Machine-learning estimates, not calculations

{"formula": "zinc-blende GaAs", "case": "Ti_Ga-V_As pair", "xc": "surrogate HSE06", "remark": "shallow levels aren't counted", "+1/0 thermodynamic level below the CBM [eV]": 0.81}
{"formula": "α-Al2O3", "case": "N on O's site next to interstitial Fe", "xc": "ML-predicted HSE06", "remark": "shallow levels aren't counted", "+5/+4 level below the conduction band minimum [eV]": 8.05}